Estimates, from a fitted model

# ML-estimated volume modulus [GPa]; ML-estimated enthalpy of formation from the elements [eV/at.]; ML-estimated thermal conductivity κ [W/(m K)]; ML-estimated melting point [kelvins]
Y$_3$In$_2$Se$_2$I$_{11}$ 16.1 -1.3 0.56 870
La0.76Ca0.24MnO3 154 -2.9 4.89 1963
Ge$_{0.02}$Mo$_{0.98}$Se$_2$ 45.3 -0.79 26.4 1514
NaCrP$_4$O$_{12}$ 46.8 -2.4 2.88 1194
In$_{0.539}$V$_{0.3}$Nb$_{2.7}$Te$_4$ 74 -0.55 1.43 1585
W$_3$Sb$_{6.11}$Sn$_{0.89}$ 109 0.00 4.30 1407
Eu2OBr2 37.0 -2.7 1.30 1286
Ge$_{5.95}$Cr$_{0.85}$Te$_{1.4}$Se$_{0.8}$ (space group P$\bar{6}$2m, No. 189) 55 -0.12 2.01 866